Surrogate-model predictions

ML-predicted r2SCAN+rVV10 gives P4/nmm LaOBr(001) on Fm-3m LiF(100) an ideal work of separation of 0.21 J m-2.
ML-predicted r2SCAN+rVV10 gives Ta (100) covered by SrAg5 (10-10) an ideal work of separation of 2.93 J m-2.